A fitted model's guesses for possibly hypothetical materials

Task: estimate the ML-r2SCAN+rVV10 result for a (010)-oriented surface of C₂F₄GaN₈O₂ in P-1.
Answer: E − E_VBM of occupied surface states 0.200 eV

Task: estimate the ML-r2SCAN shifted to the HSE06 gap + SOC result for SrY2Se4 in I-42d.
Answer: index of refraction for c-polarized light (589 nm) 2.95

Q: What does ML-r2SCAN give for Ba₃Co₃Fr₂H₁₇ in Pmmm (T = 300 K)?
A: The frequency ω at which the normalized cumulative κL reaches 90% is 89 cm^-1.

Task: estimate the ML-r2SCAN result for Cu₃Hf₄Ir₂ in P-3m1.
Answer: optical reflectivity R at 550 nm 51.4 %